crystal, space group, functional, static permittivity
Cu2Y2Ge4O13, P2_1/m, ML-r2SCAN and HSE06, 8.5
Cr(SO4)F, C2/c, ML-r2SCAN+U and HSE06, 6.38